These notes report only estimates from a machine-learned model of what the named methods would give, not calculations or measurements. Some random noise has been added.

Result for one Al atom in place of a host Ge atom located at the Ge(111)/Zr3Si2 (U3Si2 type) boundary (remark: an idealized interface), ML-estimated r2SCAN level, segregation energy (best interface site versus semiconductor bulk, negative values favour pile-up): -0.5 eV.
If you need the minimum segregation energy (interface minus semiconductor interior, at the most favourable site) for C at a site normally held by Si at the interface of Si(001) with an overlayer of amorphous SnO2 (remark: an idealized interface; a learned potential made the glass), ML-estimated r2SCAN gives -1.9 eV.
ML-estimated r2SCAN | Sb on the Si sublattice sitting between the Au2Ga film and the Si(001) surface (remark: an idealized interface) | segregation energy per dopant atom | -1.2 eV
Result for B at an interstitial site at the interface of Si(001) with an overlayer of La2Ni3 (remark: an idealized interface), ML-estimated r2SCAN level, best-site segregation energy (interface minus semiconductor interior): -3.8 eV.
As for one S atom in place of a host Si atom at an interface site in the YSb (rock salt)/Si(001) stack (remark: an idealized interface), the bulk-to-interface transfer energy (dopant energy at the best interface site minus that in the semiconductor) with ML-estimated r2SCAN comes out at -2.93 eV.
Next is an interface between Sr and Ge(001) containing the Pd interstitial (remark: an idealized interface), where ML-estimated r2SCAN puts the interfacial segregation energy at -2.2 eV.
What does ML-estimated r2SCAN give for the dopant segregation energy (best interface site relative to the semiconductor interior, negative if the interface is preferred) of N occupying one Si site at the GdSi/Si(110) interface (remark: an idealized interface)? about -3.43 eV.
Turning to one Ti atom in an interstitial position at the interface between Pd2Ge and Si(111) (remark: an idealized interface), the ML-estimated r2SCAN interface segregation energy amounts to about -1.41 eV.
The ML-estimated r2SCAN data give the bulk-to-interface transfer energy (dopant energy at the best interface site minus that in the semiconductor) for In occupying one Si site at the Nb (bcc)/SiGe(001) interface (remark: an idealized interface) as about -1.1 eV.
For a system consisting of the Ta interstitial at the interface of Hf (hcp) on Si(001) (remark: an idealized interface), the ML-estimated r2SCAN segregation energy (dopant energy at the best interface site minus that inside the semiconductor) is about -1.74 eV.
System: one Li atom in an interstitial position placed at the TiSi2-on-SiGe(110) interface (remark: an idealized interface); functional: ML-estimated r2SCAN; segregation energy (final minus initial energy as the dopant leaves the semiconductor interior for the best interface site): -0.79 eV.
Estimated segregation energy (minimum dopant energy over interface sites minus its energy within the semiconductor) for interstitial S at the interface between Ru2Si and SiGe(110) (remark: an idealized interface) (ML-estimated r2SCAN): -1.2 eV.
If ML-estimated r2SCAN is used for H at an interstitial site sitting between the NiAs2 film and the Si(001) surface (remark: an idealized interface), the resulting segregation energy (dopant energy at the best interface site minus that inside the semiconductor) is about -1.27 eV.
Question: For the Te_Ge substitutional defect at the GdSi/Ge(110) interface (remark: an idealized interface), what is the segregation energy (dopant energy at the best interface site minus that inside the semiconductor) in ML-estimated r2SCAN? Answer: about -3.4 eV.
What does ML-estimated r2SCAN give for the interface segregation energy of a substitutional C atom at the interface of Si(001) with an overlayer of Ba (remark: an idealized interface)? 0.2 eV.
